| Compound | Symmetry | Theory | Imaginary dielectric function ε_2 (interband only) at 2 eV |
|---|---|---|---|
| La2InIr4B4 (lanthanum indium iridium boride) | No. 69 | ML-DFT-r2SCAN | 16.0 |
| La2Ca4AuZn3 | P-4m2 | ML-DFT-r2SCAN | 11.1 |
| Zn3MoO5 | C2/m | ML-DFT-r2SCAN | 1.50 |
| Ba14Mg3Zn14In3Ag9 | P-4m2 | ML-DFT-r2SCAN | 12.9 |